According to an ML model of a dielectric-dependent hybrid+SOC, the interface of β-Ga0.75Al1.25O3 with β-Ga1.25Al0.75O3 (substrate: β-Ga2O3(−201)) (remark: this method failed a lab check) has an electron barrier from β-Al1.25Ga0.75O3 into β-Al0.75Ga1.25O3 of -0.45 eV.

At the ML model of a dielectric-dependent hybrid+SOC level, the interface of PbTi0.5Zr0.5O3 with Pb0.5Ba0.5HfO3 (substrate: LaInO3(001)) (remark: this method failed a lab check) shows an electron barrier from PbZr0.5Ti0.5O3 into Ba0.5Pb0.5HfO3 of 0.83 eV.

According to an ML model of a dielectric-dependent hybrid+SOC, the interface of β-Al0.25In0.5Ga1.25O3 with β-Ga1.5In0.5O3 (substrate: β-Ga2O3(−201)) (remark: this method failed a lab check) has an electron barrier from β-Al0.25In0.5Ga1.25O3 into β-In0.5Ga1.5O3 of -0.13 eV.

At the ML model of a dielectric-dependent hybrid+SOC level, the interface of BiScO3 with SrHfO3 (substrate: BiLuO3(001)) (remark: this method failed a lab check) shows an electron barrier from BiScO3 into SrHfO3 of 1.89 eV.

According to an ML model of a dielectric-dependent hybrid+SOC, the interface of Pb0.5Sr0.5ZrO3 with SrSnO3 (substrate: BaSn0.75Ti0.25O3(001)) (remark: this method failed a lab check) has an electron barrier from Sr0.5Pb0.5ZrO3 into SrSnO3 of -1.62 eV.

At the ML model of a dielectric-dependent hybrid+SOC level, the interface of Ba0.5Ca0.5Hf0.25Sn0.75O3 with NaSb0.25Nb0.75O3 (substrate: LaGaO3(001)) (remark: this method failed a lab check) shows an electron barrier from Ba0.5Ca0.5Hf0.25Sn0.75O3 into NaNb0.75Sb0.25O3 of -1.43 eV.

At the ML model of a dielectric-dependent hybrid+SOC level, the interface of Na0.5K0.5NbO3 with Y0.5La0.5ScO3 (substrate: K0.5Ag0.5Ta0.75Sb0.25O3(001)) (remark: this method failed a lab check) shows an electron barrier from K0.5Na0.5NbO3 into La0.5Y0.5ScO3 of 3.24 eV.

At the ML model of a dielectric-dependent hybrid+SOC level, the interface of Ca0.5Pb0.5Zr0.25Hf0.75O3 with CaTi0.75Hf0.25O3 (substrate: Ba0.5Pb0.5HfO3(001)) (remark: this method failed a lab check) shows an electron barrier from Ca0.5Pb0.5Zr0.25Hf0.75O3 into CaHf0.25Ti0.75O3 of -1.63 eV.

According to an ML model of a dielectric-dependent hybrid+SOC, the interface of β-Ga1.5Al0.5O3 with β-Ga0.75Al1.25O3 (substrate: β-AlLuO3(010)) (remark: this method failed a lab check) has an electron barrier from β-Al0.5Ga1.5O3 into β-Al1.25Ga0.75O3 of 0.88 eV.

At the ML model of a dielectric-dependent hybrid+SOC level, La0.5Bi0.5LuO3/Sr0.5Pb0.5Zr0.75Ti0.25O3 on SrTiO3(001) (remark: this method failed a lab check) shows an electron barrier from La0.5Bi0.5LuO3 into Sr0.5Pb0.5Zr0.75Ti0.25O3 of -0.60 eV.

According to an ML model of a dielectric-dependent hybrid+SOC, β-Al1.5In0.5O3/β-Al0.5Ga1.5O3 on β-AlIn0.25Ga0.75O3(001) (remark: this method failed a lab check) has an electron barrier from β-Al1.5In0.5O3 into β-Al0.5Ga1.5O3 of -0.39 eV.

At the ML model of a dielectric-dependent hybrid+SOC level, the interface of β-Ga2O3 with β-Al1.25In0.5Ga0.25O3 (substrate: β-AlGaO3(001)) (remark: this method failed a lab check) shows an electron barrier from β-Ga2O3 into β-Al1.25In0.5Ga0.25O3 of 0.37 eV.

According to an ML model of a dielectric-dependent hybrid+SOC, PbSnO3/BaTiO3 on KTaO3(001) (remark: this method failed a lab check) has an electron barrier from PbSnO3 into BaTiO3 of -0.23 eV.

According to an ML model of a dielectric-dependent hybrid+SOC, the interface of Ba0.5Pb0.5Ti0.75Ge0.25O3 with CaSnO3 (substrate: LuScO3(001)) (remark: this method failed a lab check) has an electron barrier from Ba0.5Pb0.5Ti0.75Ge0.25O3 into CaSnO3 of 0.66 eV.

At the ML model of a dielectric-dependent hybrid+SOC level, the interface of AgNb0.5Ta0.5O3 with Ag0.5K0.5NbO3 (substrate: Na0.5Ag0.5NbO3(001)) (remark: this method failed a lab check) shows an electron barrier from AgTa0.5Nb0.5O3 into K0.5Ag0.5NbO3 of -0.31 eV.

At the ML model of a dielectric-dependent hybrid+SOC level, Sr0.5Ca0.5SnO3/K0.5Ag0.5NbO3 on Sr0.5Pb0.5TiO3(001) (remark: this method failed a lab check) shows an electron barrier from Sr0.5Ca0.5SnO3 into K0.5Ag0.5NbO3 of -1.19 eV.

According to an ML model of a dielectric-dependent hybrid+SOC, the interface of SrTiO3 with KNb0.25Ta0.75O3 (substrate: LaGaO3(001)) (remark: this method failed a lab check) has an electron barrier from SrTiO3 into KTa0.75Nb0.25O3 of -0.35 eV.

According to an ML model of a dielectric-dependent hybrid+SOC, the interface of LaAlO3 with KNbO3 (substrate: SrTiO3(001)) (remark: this method failed a lab check) has an electron barrier from LaAlO3 into KNbO3 of -2.51 eV.

At the ML model of a dielectric-dependent hybrid+SOC level, the interface of β-AlGa0.75In0.25O3 with β-AlInO3 (substrate: β-Ga2O3(−201)) (remark: this method failed a lab check) shows an electron barrier from β-AlIn0.25Ga0.75O3 into β-AlInO3 of -0.32 eV.

At the ML model of a dielectric-dependent hybrid+SOC level, the interface of CaZrO3 with NaSbO3 (substrate: K0.5Na0.5Ta0.5Nb0.5O3(001)) (remark: this method failed a lab check) shows an electron barrier from CaZrO3 into NaSbO3 of -3.51 eV.

According to an ML model of a dielectric-dependent hybrid+SOC, β-Al1.25In0.5Ga0.25O3/β-Al1.5In0.25Ga0.25O3 on β-Ga2O3(010) (remark: this method failed a lab check) has an electron barrier from β-Al1.25In0.5Ga0.25O3 into β-Al1.5In0.25Ga0.25O3 of 0.58 eV.

At the ML model of a dielectric-dependent hybrid+SOC level, the interface of SrTi0.5Hf0.5O3 with Pb0.5Ba0.5HfO3 (substrate: Ba0.5Pb0.5ZrO3(001)) (remark: this method failed a lab check) shows an electron barrier from SrHf0.5Ti0.5O3 into Ba0.5Pb0.5HfO3 of 0.46 eV.

According to an ML model of a dielectric-dependent hybrid+SOC, the interface of PbTiO3 with LaSc0.75Al0.25O3 (substrate: PbSnO3(001)) (remark: this method failed a lab check) has an electron barrier from PbTiO3 into LaAl0.25Sc0.75O3 of 2.81 eV.

At the ML model of a dielectric-dependent hybrid+SOC level, the interface of BaGe0.5Ti0.5O3 with Ca0.5Pb0.5Sn0.5Ti0.5O3 (substrate: Ba0.5Sr0.5Sn0.5Ge0.5O3(001)) (remark: this method failed a lab check) shows an electron barrier from BaTi0.5Ge0.5O3 into Ca0.5Pb0.5Sn0.5Ti0.5O3 of 0.14 eV.